# Approximate values from a learned model for known or invented materials

According to ML-r²SCAN+rVV10 with HSE06 band edges, the LaMg (100)/ScAl3N4 (010) [wurtzite (11-20)] interface (remark: this method failed a lab check) has a Schottky barrier height for electrons of 2.04 eV.
At the ML-r²SCAN+rVV10 with HSE06 band edges level, Im-3m Mo(110) on Fm-3m Li3Sb(100), fit 3 (remark: this method failed a lab check) shows a Schottky barrier height for electrons of 0.35 eV.
At the ML-r²SCAN+rVV10 with HSE06 band edges level, I4/mcm Ta5Si3(110) on Fd-3m ZnAl2S4(111) (remark: this method failed a lab check) shows a Schottky barrier height for electrons of 0.86 eV.
According to ML-r²SCAN+rVV10 with HSE06 band edges, the rock-salt NbN (100)/ZnSb2O6 (100) interface (remark: this method failed a lab check) has a Schottky barrier height for electrons of -0.45 eV.
At the ML-r²SCAN+rVV10 with HSE06 band edges level, the Hf3Si2 (110)/Se4O9 (0001) (R-3) interface (remark: this method failed a lab check) shows a Schottky barrier height for electrons of 1.10 eV.
According to ML-r²SCAN+rVV10 with HSE06 band edges, the FeCo (110)/Sr2GeSe4 (010) interface (remark: this method failed a lab check) has a Schottky barrier height for electrons of 0.66 eV.
At the ML-r²SCAN+rVV10 with HSE06 band edges level, the body-centered cubic W (100)/Ba3In2O6 (001) interface (remark: this method failed a lab check) shows a Schottky barrier height for electrons of -0.40 eV.
At the ML-r²SCAN+rVV10 with HSE06 band edges level, the Cu2SnTe3 (010)/Cu2CdSnS4 (103) interface (remark: this method failed a lab check) shows a Schottky barrier height for electrons of 0.33 eV.
According to ML-r²SCAN+rVV10 with HSE06 band edges, the WC (11-20)/trigonal SiO2 (10-10) interface (remark: this method failed a lab check) has a Schottky barrier height for electrons of 3.32 eV.
At the ML-r²SCAN+rVV10 with HSE06 band edges level, the TbHg (100)/MgAl2Se4 (0001) interface (remark: this method failed a lab check; 4f levels left out) shows a Schottky barrier height for electrons of 0.09 eV.
At the ML-r²SCAN+rVV10 with HSE06 band edges level, the Cr3C2 (100)/ZnSnSb2 (100) interface (remark: this method failed a lab check) shows a Schottky barrier height for electrons of 0.37 eV.
According to ML-r²SCAN+rVV10 with HSE06 band edges, Fm-3m Al(111) on R-3m CsICl2(01-12) (remark: this method failed a lab check) has a Schottky barrier height for electrons of 1.67 eV.
According to ML-r²SCAN+rVV10 with HSE06 band edges, P6/mmm YSi2(11-20) on P21/c Pb2O3(100) (remark: this method failed a lab check) has a Schottky barrier height for electrons of 0.37 eV.
According to ML-r²SCAN+rVV10 with HSE06 band edges, Fm-3m DyH2(110) on Pna21 MgSiN2(010) (remark: this method failed a lab check; 4f levels left out) has a Schottky barrier height for electrons of 2.31 eV.
At the ML-r²SCAN+rVV10 with HSE06 band edges level, the V3Si (110)/SiGe (110) interface (remark: this method failed a lab check) shows a Schottky barrier height for electrons of 0.74 eV.
According to ML-r²SCAN+rVV10 with HSE06 band edges, the LaRu2 (100)/Rb2TeCl6 (100) interface (remark: this method failed a lab check) has a Schottky barrier height for electrons of 0.81 eV.